Estimates for ideal, clean interfaces

tetragonal SrAu2O4(110) with an orthorhombic SrSn(010) overlayer was studied in estimated r²SCAN+rVV10 (remark: this method failed a lab check: work of separation), where its W_sep equals 3.7 J/m².
Pm-3m Ti3AlC(110) on P63/mmc LaSeF(10-10) was studied in estimated r²SCAN+rVV10 (remark: this method failed a lab check: work of separation), where its W_sep equals 1.54 J/m².
Within estimated r²SCAN+rVV10, cubic KCl(100) with a fcc Al(100) overlayer (remark: this method failed a lab check: work of separation) is found to have a W_sep of 0.24 J/m².
Within estimated r²SCAN+rVV10, rhombohedral ZnGeO3(0001) with a cubic Li2Se(111) overlayer is found to have a W_sep of 1.09 J/m².
Within estimated r²SCAN+rVV10, rhombohedral Bi3Se4(0001) with a hexagonal Pd2Si(0001) overlayer is found to have a W_sep of 1.2 J/m².
cubic HfC(100) with a fcc Cu(111) overlayer was studied in estimated r²SCAN+rVV10, where its W_sep equals 2.39 J/m².
Within estimated r²SCAN+rVV10, cubic ZnS(110) with an orthorhombic ZnSiN2(010) overlayer is found to have a W_sep of 1.04 J/m².
fcc Al(110) with a trigonal HfTe2(0001) overlayer was studied in estimated r²SCAN+rVV10, where its W_sep equals 0.48 J/m².
rhombohedral Y2C(0001) with a cubic TbHg(100) overlayer was studied in estimated r²SCAN+rVV10, where its W_sep equals 2.13 J/m².
Pnma Pt3Ge2(100) on Im-3m Ta(110) was studied in estimated r²SCAN+rVV10, where its W_sep equals 4.47 J/m².
Within estimated r²SCAN+rVV10, trigonal IrGe4(10-11) with a δ-NbN(100) overlayer is found to have a W_sep of 1.81 J/m².
Within estimated r²SCAN+rVV10, trigonal SrZn2As2(0001) with a hexagonal SrAgP(0001) overlayer is found to have a W_sep of 1.16 J/m².
Within estimated r²SCAN+rVV10, β-TeO3(01-12) with a hexagonal Nb2GaC(0001) overlayer (remark: this method failed a lab check: work of separation) is found to have a W_sep of 8.32 J/m².
Within estimated r²SCAN+rVV10, tetragonal MoSi2(001) with a rutile RuO2(101) overlayer is found to have a W_sep of 3.15 J/m².
the Os(0001)–HfGeO4(001) interface was studied in estimated r²SCAN+rVV10 (remark: this method failed a lab check: a work of adhesion's change between two substrates), where its W_sep equals 1.74 J/m².
Within estimated r²SCAN+rVV10, rhombohedral Bi2Te3(0001) with a trigonal SiTe2(0001) overlayer (remark: this method failed a lab check: work of separation) is found to have a W_sep of 0.24 J/m².
C2/c Nb2O5(100) on P-3m1 CaMg2Sb2(10-11) was studied in estimated r²SCAN+rVV10, where its W_sep equals 0.92 J/m².
the Au(111)–Li3PO4(110) interface was studied in estimated r²SCAN+rVV10 (remark: this method failed a lab check: a work of adhesion's change between two substrates), where its W_sep equals 0.48 J/m².
Within estimated r²SCAN+rVV10, monoclinic AlNbO4(110) with a hexagonal Tb(0001) overlayer (remark: this method failed a lab check: work of separation) is found to have a W_sep of 2.48 J/m².
tetragonal AlInP2(112) [zincblende (110)] with a hexagonal MoS2(0001) overlayer was studied in estimated r²SCAN+rVV10, where its W_sep equals 0.26 J/m².
oP10-CrB4(101) with an orthorhombic RuB2(001) overlayer was studied in estimated r²SCAN+rVV10, where its W_sep equals 3.16 J/m².
Within estimated r²SCAN+rVV10, CrB-type NiB(010) with an orthorhombic Fe3Al2Si4(001) overlayer is found to have a W_sep of 3.7 J/m².
orthorhombic BaZnF4(010) with a bcc Na(100) overlayer was studied in estimated r²SCAN+rVV10 (remark: this method failed a lab check: work of separation), where its W_sep equals 0.52 J/m².
Within estimated r²SCAN+rVV10, the Ca(111)–Li2SiO3(100) interface (remark: this method failed a lab check: a work of adhesion's change between two substrates) is found to have a W_sep of 0.56 J/m².